Surrogate-model predictions

[ML-r2SCAN+rVV10] I4/mmm In(001) on Pnma NaMgF3(010) (remark: this method failed a lab check: work of separation): ideal work of separation = 0.29 J/m²
[ML-r2SCAN+rVV10] P-31c Ti3O(0001) on Pmc21 ScAlN2(100) [wurtzite (11-20)] (remark: this method failed a lab check: work of separation): ideal work of separation = 3.93 J/m²
[ML-r2SCAN+rVV10] LaSe(100)/Si(100) (remark: this method failed a lab check: work of separation): ideal work of separation = 1.7 J/m²
[ML-r2SCAN+rVV10] Fe(110)/Mo3Si(110): ideal work of separation = 4.78 J/m²
[ML-r2SCAN+rVV10] cubic La(110)/Lu2O3(110) (remark: this method failed a lab check: work of separation): ideal work of separation = 2 J/m²
[ML-r2SCAN+rVV10] Rh2O3(100)/ZnSnF6(01-12): ideal work of separation = 0.94 J/m²
[ML-r2SCAN+rVV10] Ni3B(010)/hexagonal MoS2(0001) (remark: this method failed a lab check: work of separation): ideal work of separation = 1.76 J/m²
[ML-r2SCAN+rVV10] Ca(111)/NdB6(111): ideal work of separation = 1.5 J/m²
[ML-r2SCAN+rVV10] Cmcm HfSi2(010) on I4/m Hf5Te4(110): ideal work of separation = 2.01 J/m²
[ML-r2SCAN+rVV10] Pnma PtGe(001) on Fd-3m HfW2(100): ideal work of separation = 4.36 J/m²
[ML-r2SCAN+rVV10] LaGa2(0001)/Rb2P3(111) (remark: this method failed a lab check: work of separation): ideal work of separation = 1.16 J/m²
[ML-r2SCAN+rVV10] Pm-3n V3Sb(110) on R-3m KErTe2(10-14) (remark: this method failed a lab check: work of separation): ideal work of separation = 1.82 J/m²